Estimates, from a fitted model

# ML-estimated band gap [eV]; ML-estimated atomic volume [Å³/atom]; ML-estimated hardness [gigapascals]; ML-estimated Debye temperature [K]; ML-estimated melting point T_m [kelvin]
CsLi0.1W1.9O6 | 3.31, 15.62, 5.2, 289, 1346
Cu2P3Br | 1.70, 19.51, 4.14, 292, 929
Cd2Ni2BC4N9 | 3.03, 12.00, 4.75, 378, 1168
GeSeO | 2.96, 21.7, 3.73, 233, 974
Eu3Al2As4 | 0.78, 25.8, 4.04, 256, 1701
Mn0.75Mg0.25O2 | 1.36, 10.57, 10.4, 558, 1464
TiAl1.88Ga0.12O5 | 3.96, 10.21, 11.9, 766, 2004
HoFe0.59Cr0.41O3 | 1.89, 11.21, 11.1, 472, 2100
YCo0.2Zn0.8AsO | 1.33, 16.93, 6.2, 309, 1669
Ba3SnS5 | 2.64, 28.4, 2.21, 222, 1597
ZnTbLiSb2 | 0.24, 24.3, 3.09, 240, 1312
Zn2AsN3 | 2.85, 11.62, 11.3, 548, 1536
BaCo2O4 | 1.22, 13.60, 5.9, 342, 1755
SnIn2BaSe6 | 1.80, 29.2, 2.44, 179, 1131
CdEr2O4 | 4.01, 14.49, 6.6, 339, 2144
Cu2Ba0.01Zn0.99GeSe4 | 1.39, 21.8, 2.98, 267, 1144
C14.25N0.75H10O2 | 1.77, 9.67, 2.43, 295, 515
tetragonal MnLi0.1Tl1.9GeTe4 (I-42m, tetragonal) | 0.80, 30.7, 1.02, 134, 849
Ge0.08SePb0.92 | 0.23, 28.4, 0.54, 169, 1255
AgCu3Te4Ti | 0.94, 24.4, 2.65, 211, 1099
Ba5Ta3.2Nb0.8O15 | 4.00, 14.34, 7.7, 365, 2037
Si0.068Ge0.916Sn0.0032Ga0.0128 | 0.70, 22.6, 6.4, 357, 933
Gd2K2Sb2Te9 | 0.62, 34.3, 1.13, 151, 988
BNaSe | 2.79, 19.36, 2.70, 296, 1032